V5Pb2Cl5O7F8 (P212121)
functional: ML-r2SCAN+U
predicted energy gap: 1.70 eV

Au15In4CrS20 (I-43m)
functional: ML-r2SCAN+rVV10
predicted energy gap: 0.00 eV